{"formula": "orthorhombic ScAuGa", "sg": "Pnma", "xc": "ML-DFT-r2SCAN", "interband ε2 (1 eV)": 25.8}